| crystal | symmetry | functional | remark | result |
|---|---|---|---|---|
| Bi$_{2}$Cr$_{2}$Th | P$\bar{3}$m1 | ML-r2SCAN+rVV10 | - | shear modulus 24 GPa |
| β-(In$_{x}$Ga$_{1-x}$)$_{2}$O$_{3}$ (x = 0.25)/β-Al$_{0.75}$In$_{0.5}$Ga$_{0.75}$O$_{3}$ interface grown on β-Ga$_{2}$O$_{3}$(010) | - | an ML model of a dielectric-dependent hybrid + spin-orbit coupling | this method failed a lab check | VBO (β-In$_{0.5}$Ga$_{1.5}$O$_{3}$ − β-Al$_{0.75}$In$_{0.5}$Ga$_{0.75}$O$_{3}$) 0.0 eV |